Estimates, from a fitted model

ML-estimated hardness [GPa]
La0.89Y0.11Cu2 2.57
Cu₂SnAs₂S₆ 1.55
Ag3SbSe3 1.07
P₀.₉₈As₀.₀₂ (space group R3̄m) 2.93
GdNiSn₂ 2.90
Sr₅P₃IO₁₂ 3.75
AgBi₀.₉₈Sb₀.₀₂Se₁.₆S₀.₂Te₀.₂ 0.73
VCo 5.1
CuSb₂Br₁₂ 0.80
Ta₀.₈₉Re₀.₁₁ 4.44
Nd₂Ge₂S₇ 2.99
Al₂.₉₂₈₅Ni₂.₀₀₈₅Pd₀.₀₄₁Ga₀.₀₂₂ 13.9
V5SiC2 12.6
Fe₂SiO₄F₂ 7.1
Ta₂TlAsS₁₀ 1.79
Os₂Te₃ 4.08
Ta₀.₉₂W₀.₀₈C 19.0
Ce₄In₂₁Pt₆ 2.81
SrP6 4.05
LaCoRh2 4.27
Fe₅O₇ 8.0
SrLa0.2Nd0.8CuS3 (space group Pnma) 2.95
Sc₃CuGeSe₇ 4.04
Bi2SnTe2O2 1.32
BaTl₂ 1.02
AuSb₀.₆₇Sn₀.₃₃Te (space group C2/c) 2.31
GeO₆ 2.66
CoSbIn₀.₄S₀.₆ 5.7
ErTc 2.42
holmium(III) selenide 2.71
BaBi₂Te₂S₂ 0.88
BaLa₆ (space group Pm3̄m) 0.53